Rough figures, taken from calculations and perturbed at random

{"compound": "θ-aluminum(III) oxide", "system": "iron–vacancy pair moving on the aluminum sublattice, 3- charge state, unpaired electrons: 5", "method": "approximate HSE06", "migration barrier (along [0 1 0]) [eV]": 2.91}
{"compound": "rutile germanium(IV) oxide", "system": "gallium–vacancy pair moving on the germanium sublattice, 5- charge state", "method": "approximate r2SCAN", "remark": "The guest and the vacancy have formal charges of one sign, so they may repel, and be kept together only by the definition", "migration barrier (along [1 -1 0]) [eV]": 3.03}
{"compound": "4H-carborundum", "system": "cobalt diffusing interstitially, neutral charge state, unpaired electrons: 1", "method": "approximate HSE06", "migration barrier (within the (0 0 1) plane) [eV]": 1.6}
{"compound": "orthorhombic yttrium(III) fluoride", "system": "hafnium diffusing interstitially, 4+ charge state", "method": "approximate HSE06", "remark": "The lowest form's or the saddle's largest moves, in the smaller cell and then in HSE06, add up to over 0.8 Å, so HSE06's value is less sure", "migration barrier (along [0 1 0]) [eV]": 1.83}